Estimated by a model fitted to DFT

Calculations on interstitial Cu adjacent to interstitial N (Cu_{i}–N_{i}) in m-hafnium oxide with ML-DFT-HSE06 yield a binding energy (positive if they attract) (Cu_i(-1) + N_i(-3) → Cu_i–N_i(-4)) of 0.13 eV. Calculations on As incorporated on the O sublattice adjacent to Ti incorporated on the Y sublattice (AsO–TiY) in C-type yttrium oxide with surrogate DFT-HSE06 yield a binding energy (positive if they attract) (As_O(0) + Ti_Y(+1) → As_O–Ti_Y(+1)) of 1.15 eV. Calculations on N incorporated on the O sublattice adjacent to interstitial K (N_{O}–K_{i}) in α-alumina with ML-predicted DFT-HSE06 yield a binding energy (positive if they attract) (N_O(+3) + K_i(+1) → N_O–K_i(+4)) of -0.84 eV. With ML-predicted DFT-HSE06, we obtain for Cl incorporated on the O sublattice adjacent to Sc incorporated on the Zn sublattice (ClO–ScZn) in wurtzite zinc oxide a binding energy (positive if they attract) (Cl_O(+1) + Sc_Zn(+1) → Cl_O–Sc_Zn(+2)) of -0.75 eV.